Estimates for ideal, clean interfaces

crystal	theory	remark	work of separation [J/m²]
interface between Cu3Au(111) and C-terminated Ti3AlC(111)	surrogate r²SCAN+rVV10	this method has passed no lab check, and failed one on pairs that react	3